crystal  symmetry  functional  estimated band gap volume deformation potential [eV]
Mn3FeO5  No. 11  ML-r2SCAN+U  1.32